Estimates from a network trained on simulations for materials that may not exist (not simulated directly)

Ni3CrO4 (space group P63) | ML-DFT-r2SCAN (remark: without LO-TO splitting) | highest phonon wavenumber at q = 0 (without LO–TO splitting) 642 cm⁻¹
orthorhombic Pb₂CeSnO₆ (space group #51), (001) facet | ML-DFT-r2SCAN | ionization energy 5.08 eV
film of Ti₂Ga on c-BN (001) | ML-r2SCAN with HSE06 band edges (remark: this method failed a lab check) | n-type SBH 2.94 eV
AgTaO3/BaGeO3 on SrTiO3(001) | an ML model of a dielectric-dependent hybrid+SOC (remark: this method failed a lab check) | ΔEv (AgTaO₃ relative to BaGeO₃) 0.38 eV